Compound	Symmetry	Theory	ε$_2$ at 633 nm
NiFeHf$_2$	R3m, No. 160	ML-r2SCAN+rVV10	20